Surrogate-model predictions

TiC(100) (Fm-3m)/BiTi8O7(010) (Cmmm) stack by surrogate r2SCAN+rVV10 => work of separation 2.56 J/m²
MoP(10-11) (P-6m2)/SrCaGe(001) (Pnma) stack by surrogate r2SCAN+rVV10 (remark: this method failed a lab check: work of separation) => work of separation 1.82 J/m²